Estimates for ideal, clean interfaces

formula	theory	remark	work of separation [J/m²]
P212121 BaSiO3(001) on P4/nmm PbClF(001)	estimated r2SCAN+rVV10	-	0.44
Cmcm FeAl₆ (100)/Cc Cu₂SiS₃ (010) interface	estimated r2SCAN+rVV10	this method failed a lab check: work of separation	1.17
P-62m NaO(0001) on R-3m RbHoO2(0001)	estimated r2SCAN+rVV10	-	0.32
Fm-3m TbTe(100) on Pnnm OsSb2(010)	estimated r2SCAN+rVV10	this method failed a lab check: work of separation	1.19
Pnma Ni₂Si (100)/Fm3̄m Pt (100) interface	estimated r2SCAN+rVV10	-	4.48
Pnnm NiSb₂ (010)/I4₁md TaP (101) interface	estimated r2SCAN+rVV10	-	1.72
Pm-3m ZrRu(110) on F-43m GaAs(110)	estimated r2SCAN+rVV10	this method failed a lab check: work of separation	2.68
Pt(111) on SrF2(111) (fluorite structure)	estimated r2SCAN+rVV10	this method failed a lab check: a work of adhesion's change between two substrates	0.58
P4̄2₁c Pd₄Se (100)/Fm3̄m SrO (100) interface	estimated r2SCAN+rVV10	this method failed a lab check: work of separation	1.29
P4/nmm CuMnAs(001) on P6/mmm LaCu2(0001)	estimated r2SCAN+rVV10	-	2.91
Pm3̄m LaZn (100)/Pmn2₁ Cu₂MgSiS₄ (010) interface	estimated r2SCAN+rVV10	this method failed a lab check: work of separation	1.52
Pm3̄m HoMg (110)/Pm3̄m Ba₃SnO (110) interface	estimated r2SCAN+rVV10	-	0.9
P6₃/mcm Hf₅Si₃ (101̄0)/Pm3̄m TiRu (110) interface	estimated r2SCAN+rVV10	-	4.89
Fm3̄m Co (110)/Pbca HfO₂ (010) interface	estimated r2SCAN+rVV10	this method failed a lab check: work of separation	1.79
Pnma PtSi (100)/Ibam V₆Si₅ (010) interface	estimated r2SCAN+rVV10	-	3.62
I4₁/a BaWO₄ (101)/R3̄m Ge₄As₂Te₇ (0001) interface	estimated r2SCAN+rVV10	-	0.3